Read every value below as a machine-learned estimate of what the stated method would give, not as a calculation or measurement. Some random noise has been added.

[ML-estimated HSE06] The binding energy Eb for neutral defects (positive if bound) for an In–Zn defect pair (In_Ge–Znᵢ) in α-germanium is 1.4 eV.
The ML-estimated HSE06 functional places the interstitial detachment energy (cost of moving the added interstitial far from the cluster, all species neutral) for silicon containing interstitial Li attached to a vacant site bordered by three In in substitutional positions at about 0.6 eV.
Modelling an interstitial Pt atom added to a complex of one vacancy and one B on adjoining lattice sites in Ge (germanium) (remark: all defects neutral) with ML-estimated HSE06, one finds that the incremental interstitial binding energy is 4.4 eV.
For an overlayer of Pd(111) on tugarinovite-type MoO₂(100) with F at 12.2 atoms per nm² at the buried interface (remark: this method has passed no lab check, and failed one on pairs that react), we find the ML-estimated r2SCAN+rVV10 impurity-modified work of separation to be 0.7 J/m2.
In the ML-estimated HSE06 description of a C-on-N substitution complexed with the Hf interstitial in β-silicon nitride, the pair binding energy (neutral defects, energy released on pairing) is about 4.5 eV.
Our ML-estimated HSE06 estimate of the Eb (positive means attraction) for neutral defects for the C-N pair (C_Sb–N_Sb) in zinc-blende gallium antimonide is about 0.0 eV.
Our ML-estimated HSE06 estimate of the E_b for neutral defects (positive if bound) for the As(O)–Pdᵢ center in rutile GeO₂ (P4₂/mnm, No. 136) is about 3.2 eV.
Using ML-estimated r²SCAN, we find that the best-site segregation energy for V₃Pd (relaxed from COD 1523039) on Si(110) with a single Sc interstitial at the interface (remark: an idealized interface) is -2.4 eV.
The ML-estimated r²SCAN functional places the film-substrate work of separation (including relaxation, with the impurity remaining on the surface where it is more stable) for rock salt-type TiN(001) covered first with O impurities at 1.1e15 cm⁻² and then with Fe(110) (remark: not checked against measurements) at 1.9 J/m2.
Evaluating the interstitial detachment energy (cost of moving the added interstitial far from the cluster, all species neutral) for a single Zn interstitial added to a cluster of three Al substituted next to a vacancy in diamond cubic Si (Fd-3m) with ML-estimated HSE06 gives 2.6 eV.
The ML-estimated r²SCAN number for the relaxed work of separation (impurity left on the energetically preferred surface) of the CuAu(101)/Hf-terminated aluminium diboride-type HfB₂(0001) interface with an amount of Al equivalent to 3/4 ML (remark: not checked against measurements) is 2.6 J/m2.
